Machine-learning estimates, not calculations

NbN(10-10) (P-6m2) deposited on ScAs(100) (Fm-3m) was studied in estimated r²SCAN+rVV10, where its ideal work of separation (W_sep) equals 0.95 J/m^2.

Co2Si(100) (Pnma) deposited on Ba2ZrS4(001) (I4/mmm) was studied in estimated r²SCAN+rVV10 (remark: this method failed a lab check: work of separation), where its ideal work of separation (W_sep) equals 1.93 J/m^2.

V2GaC(0001) (P6_3/mmc) deposited on CoSi2(110) (Fm-3m) was studied in estimated r²SCAN+rVV10, where its ideal work of separation (W_sep) equals 4.95 J/m^2.

Within estimated r²SCAN+rVV10, Ta4N5(001) (I4/m) deposited on TaMoN(001) (P4/nmm) is found to have an ideal work of separation (W_sep) of 1.87 J/m^2.

Within estimated r²SCAN+rVV10, WC(11-20) (P-6m2) deposited on K(110) (Im-3m) is found to have an ideal work of separation (W_sep) of 1.3 J/m^2.

Within estimated r²SCAN+rVV10, HfMo2(110) (Fd-3m) deposited on GaP(110) (F-43m) (remark: this method failed a lab check: work of separation) is found to have an ideal work of separation (W_sep) of 3.53 J/m^2.

Within estimated r²SCAN+rVV10, RbSmSe2(10-14) (R-3m) deposited on RbLaO2(0001) (R-3m) is found to have an ideal work of separation (W_sep) of 0.25 J/m^2.

Within estimated r²SCAN+rVV10, P21/m HfTe3(001) on P-3m1 La2O2Se(01-11) (remark: this method failed a lab check: work of separation) is found to have an ideal work of separation (W_sep) of 0.55 J/m^2.

Within estimated r²SCAN+rVV10, Pm-3m LaPb3(100) on I-43d Y2C3(110) is found to have an ideal work of separation (W_sep) of 1.82 J/m^2.

Within estimated r²SCAN+rVV10, rock salt-structured LiCl(110) with a Cu(111) overlayer (remark: this method failed a lab check: a work of adhesion's change between two substrates) is found to have a separation work of 0.53 J/m^2.

Within estimated r²SCAN+rVV10, BaZrO3(110) (Pm-3m) deposited on Gd2Sn2O7(110) (Fd-3m) is found to have an ideal work of separation (W_sep) of 1.44 J/m^2.

Within estimated r²SCAN+rVV10, scheelite-structured PbWO4(101) with an Os(0001) overlayer (remark: this method failed a lab check: a work of adhesion's change between two substrates) is found to have a separation work of 0.88 J/m^2.